Machine-learning estimates, not calculations

ML-predicted r2SCAN+rVV10 gives PbFCl-type LaSF(001) on a β-YSF(0001) substrate a work of separation (WoS) of 0.83 J m⁻².

ML-predicted r2SCAN+rVV10 gives P4/mbm Nb3B2(100) on F-43m GaSb(110) (remark: this method failed a lab check: work of separation) a work of separation (WoS) of 2.57 J m⁻².

ML-predicted r2SCAN+rVV10 predicts that cubic Nb3Al2C(110) on a cubic LaNi2(110) substrate has a work of separation (WoS) of 3.6 J m⁻².

ML-predicted r2SCAN+rVV10 predicts that cubic LaPd3(111) on a D0a TaNi3(100) substrate has a work of separation (WoS) of 3.42 J m⁻².

ML-predicted r2SCAN+rVV10 predicts that Pm-3m BaMoO3(100) on C2/m Pt3Si(110) has a work of separation (WoS) of 1.91 J m⁻².

ML-predicted r2SCAN+rVV10 predicts that tetragonal TaAs(103) on a bcc Nb(110) substrate has a work of separation (WoS) of 3.71 J m⁻².

ML-predicted r2SCAN+rVV10 predicts that pyrite-type CuS2(100) on a fcc Pt(100) substrate has a work of separation (WoS) of 2.15 J m⁻².

ML-predicted r2SCAN+rVV10 gives rhombohedral Bi4Se3(0001) on a tetragonal TiAl3(001) substrate a work of separation (WoS) of 1.81 J m⁻².